amorphous P45H45C10 at 1.921 g/cm³; ML-r²SCAN+rVV10 (remark: a learned potential made the glass); E-modulus 50 GPa
amorphous IrCuB (atomic ratio Ir:Cu:B = 59:24:17); ML-DFT (r2SCAN) (remark: a learned potential made the glass; the modulus is about 15% above a fully relaxed glass's); E-modulus 155 GPa
amorphous Mg38La37Zr25 oxynitride with 43% N; ML-r²SCAN+rVV10 (remark: a learned potential made the glass); E-modulus 97 GPa
amorphous P$_{18.6}$Sc$_{14.8}$Si$_{4.5}$O$_{31.1}$N$_{31.1}$; ML-r²SCAN+rVV10 (remark: a learned potential made the glass); E-modulus 130 GPa
amorphous GeSbSe (atomic ratio Ge:Sb:Se = 25:53:22); ML-r²SCAN+rVV10 (remark: a learned potential made the glass); E-modulus 34 GPa
amorphous Ge$_{16}$Ti$_{11}$Si$_{6.3}$O$_{66.7}$; ML-r²SCAN+rVV10 (remark: a learned potential made the glass); E-modulus 59 GPa
amorphous Zr75Bi18Na7 oxide; ML-r²SCAN+rVV10 (remark: a learned potential made the glass); E-modulus 110 GPa
amorphous Zn$_{33.6}$Sn$_{6.8}$Ga$_5$O$_{54.6}$; ML-r²SCAN+rVV10 (remark: a learned potential made the glass); E-modulus 102 GPa
amorphous Si$_{27.4}$Al$_{9.1}$B$_5$O$_{23.4}$N$_{35.1}$; ML-r²SCAN+rVV10 (remark: a learned potential made the glass); E-modulus 177 GPa
amorphous As42Ti9Sb10Se39; ML-r²SCAN+rVV10 (remark: a learned potential made the glass); E-modulus 23 GPa
amorphous FeTaB (atomic ratio Fe:Ta:B = 63:12:25); ML-DFT (r2SCAN) (remark: a learned potential made the glass; the modulus is about 15% above a fully relaxed glass's); E-modulus 189 GPa
amorphous Al$_{20.2}$Ti$_{12.3}$Ta$_{3.6}$O$_{63.9}$; ML-r²SCAN+rVV10 (remark: a learned potential made the glass); E-modulus 140 GPa
amorphous Ta$_{21.4}$Bi$_{4.9}$Hf$_{4.3}$O$_{69.4}$; ML-r²SCAN+rVV10 (remark: a learned potential made the glass); E-modulus 90 GPa
amorphous Zr$_{23.2}$Te$_{9.1}$In$_{1.3}$O$_{66.4}$; ML-r²SCAN+rVV10 (remark: a learned potential made the glass); E-modulus 96 GPa
amorphous Hf52Sr48 oxide; ML-r²SCAN+rVV10 (remark: a learned potential made the glass); E-modulus 86 GPa
amorphous Hf$_{34.4}$Al$_{3.8}$O$_{36.5}$N$_{25.3}$; ML-r²SCAN+rVV10 (remark: a learned potential made the glass); E-modulus 166 GPa